Estimated by a model fitted to DFT

- CuAu(101)/VSi-ended V₃Si(001) (A15 type): surrogate r2SCAN+rVV10 (remark: this method has passed no lab check, and failed one on pairs that react) interface separation energy 3.37 J m-2
- R3̄m HgIn(101̄4)/I4/mmm NbGa₃(101): surrogate r2SCAN+rVV10 work of separation per unit area 1.93 J m-2
- P6₃/mmc Hf₂S(101̄2)/P3̄m1 Nd₂O₃(0001): surrogate r2SCAN+rVV10 (remark: this method failed a lab check: work of separation) work of separation per unit area 1.91 J m-2
- C2/m NbSb₂(201̄)/Fm3̄m Rb₂SnCl₆(100): surrogate r2SCAN+rVV10 (remark: this method failed a lab check: work of separation) work of separation per unit area 0.22 J m-2
- P3̄m1 Ti₂O(101̄0)/Pnma Sn₂S₃(001): surrogate r2SCAN+rVV10 (remark: this method failed a lab check: work of separation) work of separation per unit area 3.64 J m-2
- Au(111)/CdF₂(111) (fluorite type): surrogate r2SCAN+rVV10 (remark: this method failed a lab check: a work of adhesion's change between two substrates) interface separation energy 0.61 J m-2
- C2/m CoGe(100)/I4̄2d CaGeN₂(110): surrogate r2SCAN+rVV10 (remark: this method failed a lab check: work of separation) work of separation per unit area 1.44 J m-2
- Fm-3m ThN(100) on F-43m AlAs(110): surrogate r2SCAN+rVV10 (remark: this method failed a lab check: work of separation) work of separation per unit area 1.31 J m-2
- Fd3̄m TiW(110) [bcc (110)]/Im3̄m Na(110): surrogate r2SCAN+rVV10 work of separation per unit area 1.28 J m-2
- Nb(110)/ThO₂(110) (fluorite type): surrogate r2SCAN+rVV10 (remark: this method failed a lab check: a work of adhesion's change between two substrates) interface separation energy 1.39 J m-2
- I4/mcm Hf₂Si(211)/Pnma Bi₂S₃(100): surrogate r2SCAN+rVV10 (remark: this method failed a lab check: work of separation) work of separation per unit area 2.3 J m-2
- Cmce CoGe₂(110)/Pm3̄m YPt₃(100): surrogate r2SCAN+rVV10 work of separation per unit area 3.94 J m-2
- Fe(110)/MoN-ended MoN(112̄0) (δ-MoN type): surrogate r2SCAN+rVV10 (remark: this method has passed no lab check, and failed one on pairs that react) interface separation energy 3.8 J m-2
- Cu(111)/Mo₅Si₃(101) (W5Si3 type): surrogate r2SCAN+rVV10 (remark: this method has passed no lab check, and failed one on pairs that react) interface separation energy 3.43 J m-2
- Fd3̄m YRh₂(111)/Fm3̄m Mg₂Si(110): surrogate r2SCAN+rVV10 (remark: this method failed a lab check: work of separation) work of separation per unit area 2.43 J m-2
- Mo(110) on MoSi2(101) (molybdenum disilicide structure): surrogate r2SCAN+rVV10 (remark: this method has passed no lab check, and failed one on pairs that react) interface separation energy 4.38 J m-2